Estimated by a model fitted to DFT

formula & method & remark & ideal work of separation [J m-2] \\
\hline
NiSi (111)/AlNbO4 (110) & surrogate r2SCAN+rVV10 & this method failed a lab check: work of separation & 1.71 \\
P-6m2 TaN(10-10) on P4/nmm LaSF(001) & surrogate r2SCAN+rVV10 & this method failed a lab check: work of separation & 0.49 \\